Estimated by a model fitted to DFT

estimated HSE06 gives the F_Se-N_i complex in bulk 2H-WSe2 (remark: shallow levels aren't counted) a transition level above valence band (0/-1) of 1.35 eV.